Estimates, from a fitted model

For each compound: ML-estimated lattice constant a [Å]; ML-estimated highest zone-centre phonon frequency [THz]; ML-estimated coefficient of linear thermal expansion [×10⁻⁶ K⁻¹]; ML-estimated hardness [GPa]
K0.2976Cu0.6944Lu1.096Gd0.03S2 [R-3m] 5.32 9.5 12.7 3.63
tetragonal Cu₃Ba₂S₂O₂ [I4/mmm] 4.05 15 16.3 3.02
cubic Zn₀.₁Cu₀.₉CrFeO₄ [Fd3̄m] 8.1 20 8.4 9.6
cubic Co₂Cr₀.₇₇Ti₀.₂₃Al [Pm3̄m] 5.40 11 10.8 8.0
cubic PtMgP [F4̄3m] 6.4 11 11.7 5.8
rhombohedral Ca₂NCl [R3̄m] 3.63 13 17.0 4.21
tetragonal Ni₃Lu [I4/mmm] 4.20 8.0 12.1 4.83
tetragonal P₂IO [P4₃2₁2] 7.8 31 22.4 2.41
hexagonal AlFeTa [P6₃/mmc] 5.17 13 8.8 12.5
cubic InTa₄Te₄S₄ [F4̄3m] 10.2 12 10.7 3.53
cubic Sn₂CaNaF₇ [Fd3̄m] 9.1 15 24.0 2.13
hexagonal PbMn₂C [P6₃/mmc] 3.50 18 15.3 3.02
Cs4Sn2Si7 [R-3m] 8.0 14 22.5 2.12
CeMnGa [P63/mmc] 5.50 7.6 13.4 4.15
cubic AlTi₇Ce₄ [Fd3̄m] 10.4 9.3 9.8 3.03
cubic Mn₃Zn₀.₄₆Cu₀.₅₄N₀.₉₅ [Pm3̄m] 3.94 18 13.0 8.7
hexagonal Nd₅MnIn₃ [P6₃/mcm] 10.0 5.6 14.1 2.55
antiperovskite Fe₃GaC 3.74 21 10.0 7.9
Rb2AgBiCl6 [Fm-3m] 10.8 8.3 24.1 0.76
LaPd4Si12 [Im-3] 8.8 13 10.0 9.6
Mg5Os3 [I4/mcm] 7.2 11 11.6 6.1
Mg2Si0.351Ge0.039Sn0.6Bi0.01 [Fm-3m] 7.1 8.1 15.1 3.89
cubic Fe₄AgGaS₈ [F4̄3m] 9.5 12 10.9 3.46
hexagonal Nb₂Ba₅Cl₂O₉ [P6₃/mmc] 5.90 25 14.2 3.24
trigonal AlCeGeO₅ [P3₁] 7.2 27 6.8 9.9
Sc2SiIr6 [Fm-3m] 7.8 10 8.1 9.6
hexagonal La₅NSb₃ [P6₃/mcm] 10.6 10 12.2 3.53
rhombohedral Ti₅Al₂N₃ [R3̄m] 2.98 18 9.2 4.11
Hf2S0.8Se0.2Os5B2 [P4/mbm] 9.5 18 6.1 13.6
trigonal Sn₃AgSi₂P₆O₂₅ [P3̄1c] 8.4 39 5.4 7.3
tetragonal Pt₂Cd₄Eu [P4₂/mnm] 8.9 5.5 14.5 3.05
ZrCuN2 [R-3m] 3.23 21 7.0 8.9